Approximate values from a learned model (not calculations)

- Np2KCs3Se6 (C2/m, monoclinic), Ge_Cs defect, at the chemical potential limit most favorable to the defect: ML-r2SCAN+rVV10 with HSE06 band edges (remark: further charges may be stable) formation energy with the Fermi level at midgap 1.31 eV
- amorphous strontium-indium-sulfur (13 at.% Sr, 13 at.% In and 74 at.% S): ML-r2SCAN+rVV10 (remark: a learned potential made the glass) ρ 3.35 g/cm³
- BaSrSb2As2 (Pm): ML-r2SCAN+rVV10 estimated electronic band gap 0.00 eV
- Sn12H18Cd3N12O2S4 (P-1, triclinic): ML-r2SCAN+rVV10 effective mass (holes) 2.48 mₑ